Estimates, from a fitted model

Each compound, then its ML-estimated shear modulus μ [GPa]
Al2.85Te0.15Co5 80
Cr2FO8Sb 18
MoOV 100
MnTi 61
Ti0.98Zr0.02C 190
CaO7Pr2Sm2 65
Eu0.92Gd0.08 9
B4Mo3Pd 160